SbLa on amorphous ZrO2 | ML-DFT-r2SCAN (remark: a learned potential made the glass; this method failed a lab check) | effective work function: 3.57 eV
CaSe(100)/CaMg2Sb2(0001) interface | ML-r2SCAN+rVV10 with HSE06 band edges | ΔEv (CaSe relative to CaMg2Sb2): -1.74 eV